Estimates from a network trained on simulations for known or invented materials (not calculations)

Formula; Space group; Theory; C33 [GPa]
Mg2Ir3; Cmcm; ML-r²SCAN; 283
Mn6Ti2HN; P-4m2; ML-r²SCAN; 193
YMgFe2Ni2Ir2; Pmmm; ML-r²SCAN; 260
Sc3CrCo5Pt3Au3; Cmcm; ML-r²SCAN; 226
Ag4HfS4; I-42m; ML-r2SCAN+rVV10 and r2SCAN; 73
Y4ZrNb3N8; Imma; ML-r²SCAN; 416
LaRhTa; Pnma; ML-r²SCAN; 143
CrSc4S8; P63/mmc; ML-r²SCAN; 95
Ge2O3(WO4); P-1; ML-r2SCAN+rVV10 and r2SCAN; 151
LaScTa2Ge4C; Immm; ML-r²SCAN; 246
LaMg2Ga2; I4/mmm; ML-r²SCAN; 107
SrPtNbSi2; R-3m; ML-r²SCAN; 140
SrAgAs; P63/mmc; ML-r²SCAN; 70
CaMg2Ge2O7; Cmc21; ML-r²SCAN; 228
Co4RhGa5; P4/mmm; ML-r²SCAN; 278
HfTi4N6; Cmcm; ML-r²SCAN; 470